Machine-learning estimates, not calculations

HfZrO4 (Pc), one Y atom in place of a host Zr atom and K occupying one Hf site side by side, an ordered alloy
functional: estimated HSE06
remark: shallow levels aren't counted
thermodynamic charge transition level (+2/+1) from the valence band: 0.39 eV